# A fitted model's guesses for real and hypothetical materials (not first-principles results)

We ran ML-r2SCAN with HSE06's shift on amorphous Si73Sr27 oxynitride with 5% N (remark: a learned potential made the glass; this method failed a lab check) and found that its estimated optical band gap E_g from the Tauc plot is 6.1 eV.
When glassy In13Ge26Te3S58 (at.%) is calculated with ML-r2SCAN with HSE06's shift (remark: a learned potential made the glass; this method failed a lab check), the estimated optical band gap E_g from the Tauc plot is 1.8 eV.
We ran ML-r2SCAN with HSE06's shift on amorphous Ga76Mg24 oxide (remark: a learned potential made the glass; this method failed a lab check) and found that its estimated optical band gap E_g from the Tauc plot is 3.5 eV.
When amorphous Fe62B32Ge6 oxide is calculated with ML-r2SCAN with HSE06's shift (remark: a learned potential made the glass; this method failed a lab check), the estimated optical band gap E_g from the Tauc plot is 4.1 eV.
When glassy In16Ge44Te40 (at.%) is calculated with ML-r2SCAN with HSE06's shift (remark: a learned potential made the glass; this method failed a lab check), the estimated optical band gap E_g from the Tauc plot is 0.3 eV.
When glassy PbO–Na2O–Bi2O3 (72.6 mol% PbO, 17.8 mol% Na2O, 9.6 mol% Bi2O3) is calculated with ML-r2SCAN with HSE06's shift (remark: a learned potential made the glass; this method failed a lab check), the estimated optical band gap E_g from the Tauc plot is 2.6 eV.
When glassy Ge34Si17Sb16Se33 (at.%) is calculated with ML-r2SCAN with HSE06's shift (remark: a learned potential made the glass; this method failed a lab check), the estimated optical band gap E_g from the Tauc plot is 0.7 eV.
When glassy Ta2O5–ZrO2–Sc2O3 (57.7 mol% Ta2O5, 37.4 mol% ZrO2, 4.9 mol% Sc2O3) is calculated with ML-r2SCAN with HSE06's shift (remark: a learned potential made the glass; this method failed a lab check), the estimated optical band gap E_g from the Tauc plot is 4.7 eV.
When glassy Ta2O5–ZrO2 (86.9 mol% Ta2O5, 13.1 mol% ZrO2) is calculated with ML-r2SCAN with HSE06's shift (remark: a learned potential made the glass; this method failed a lab check), the estimated optical band gap E_g from the Tauc plot is 4.7 eV.
We ran ML-r2SCAN with HSE06's shift on amorphous Si23Ge12Fe65 (remark: a learned potential made the glass; this method failed a lab check) and found that its estimated optical band gap E_g from the Tauc plot is 3.0 eV.
We ran ML-r2SCAN with HSE06's shift on glassy Si0.49Ta0.37B0.14O0.87N0.83 (remark: a learned potential made the glass; this method failed a lab check) and found that its estimated optical band gap E_g from the Tauc plot is 3.5 eV.
When glassy La2O3–P2O5 (83 mol% La2O3, 17 mol% P2O5) is calculated with ML-r2SCAN with HSE06's shift (remark: a learned potential made the glass; this method failed a lab check), the estimated optical band gap E_g from the Tauc plot is 5.2 eV.
When glassy Bi13Sb31Te56 (at.%) is calculated with ML-r2SCAN with HSE06's shift (remark: a learned potential made the glass; this method failed a lab check), the estimated optical band gap E_g from the Tauc plot is 0.7 eV.
We ran ML-r2SCAN with HSE06's shift on amorphous Si73Al17Ba10 oxynitride with 16% N (remark: a learned potential made the glass; this method failed a lab check) and found that its estimated optical band gap E_g from the Tauc plot is 5.8 eV.
When amorphous S64Hf36 oxide is calculated with ML-r2SCAN with HSE06's shift (remark: a learned potential made the glass; this method failed a lab check), the estimated optical band gap E_g from the Tauc plot is 6.1 eV.
We ran ML-r2SCAN with HSE06's shift on amorphous Al78Lu22 oxynitride with 50% N (remark: a learned potential made the glass; this method failed a lab check) and found that its estimated optical band gap E_g from the Tauc plot is 4.1 eV.
When glassy ZrO2–Nb2O5 (86.4 mol% ZrO2, 13.6 mol% Nb2O5) is calculated with ML-r2SCAN with HSE06's shift (remark: a learned potential made the glass; this method failed a lab check), the estimated optical band gap E_g from the Tauc plot is 4.4 eV.
When glassy Ta22As61Se17 (at.%) is calculated with ML-r2SCAN with HSE06's shift (remark: a learned potential made the glass; this method failed a lab check), the estimated optical band gap E_g from the Tauc plot is 1.6 eV.
We ran ML-r2SCAN with HSE06's shift on glassy SiO2–Al2O3–Y2O3–CaO (61.8 mol% SiO2, 21.7 mol% Al2O3, 9.9 mol% Y2O3, 6.6 mol% CaO) (remark: a learned potential made the glass; this method failed a lab check) and found that its estimated optical band gap E_g from the Tauc plot is 6.5 eV.
When glassy As3Sb5Te92 (at.%) is calculated with ML-r2SCAN with HSE06's shift (remark: a learned potential made the glass; this method failed a lab check), the estimated optical band gap E_g from the Tauc plot is 0.5 eV.
When glassy Si0.66La0.25B0.09O1.4N0.29 is calculated with ML-r2SCAN with HSE06's shift (remark: a learned potential made the glass; this method failed a lab check), the estimated optical band gap E_g from the Tauc plot is 5.4 eV.
We ran ML-r2SCAN with HSE06's shift on glassy HfO2–Ta2O5–Al2O3–ZrO2 (56.6 mol% HfO2, 15.7 mol% Ta2O5, 10.1 mol% Al2O3, 17.6 mol% ZrO2) (remark: a learned potential made the glass; this method failed a lab check) and found that its estimated optical band gap E_g from the Tauc plot is 5.0 eV.
When glassy Ge21Se41S38 (at.%) is calculated with ML-r2SCAN with HSE06's shift (remark: a learned potential made the glass; this method failed a lab check), the estimated optical band gap E_g from the Tauc plot is 2.0 eV.
We ran ML-r2SCAN with HSE06's shift on glassy Sn17Te78S5 (at.%) (remark: a learned potential made the glass; this method failed a lab check) and found that its estimated optical band gap E_g from the Tauc plot is 0.3 eV.
When glassy Al2O3–HfO2–SiO2 (36.1 mol% Al2O3, 55.8 mol% HfO2, 8.2 mol% SiO2) is calculated with ML-r2SCAN with HSE06's shift (remark: a learned potential made the glass; this method failed a lab check), the estimated optical band gap E_g from the Tauc plot is 5.8 eV.
We ran ML-r2SCAN with HSE06's shift on amorphous Si58Mg34Al8 oxide (remark: a learned potential made the glass; this method failed a lab check) and found that its estimated optical band gap E_g from the Tauc plot is 6.1 eV.
We ran ML-r2SCAN with HSE06's shift on amorphous Ta84Ba11Ti5 oxide (remark: a learned potential made the glass; this method failed a lab check) and found that its estimated optical band gap E_g from the Tauc plot is 4.6 eV.
We ran ML-r2SCAN with HSE06's shift on amorphous Y28S72 (remark: a learned potential made the glass; this method failed a lab check) and found that its estimated optical band gap E_g from the Tauc plot is 2.7 eV.
When amorphous Zr79Ge10Al8Hf3 oxide is calculated with ML-r2SCAN with HSE06's shift (remark: a learned potential made the glass; this method failed a lab check), the estimated optical band gap E_g from the Tauc plot is 5.2 eV.
We ran ML-r2SCAN with HSE06's shift on glassy SiO2–Bi2O3–Al2O3 (68.4 mol% SiO2, 28.3 mol% Bi2O3, 3.3 mol% Al2O3) (remark: a learned potential made the glass; this method failed a lab check) and found that its estimated optical band gap E_g from the Tauc plot is 4.2 eV.
We ran ML-r2SCAN with HSE06's shift on amorphous Sb61Nb25Zr14 oxide (remark: a learned potential made the glass; this method failed a lab check) and found that its estimated optical band gap E_g from the Tauc plot is 3.8 eV.
We ran ML-r2SCAN with HSE06's shift on glassy Bi2O3-Ga2O3 (molar ratio 71:29) (remark: a learned potential made the glass; this method failed a lab check) and found that its estimated optical band gap E_g from the Tauc plot is 3.2 eV.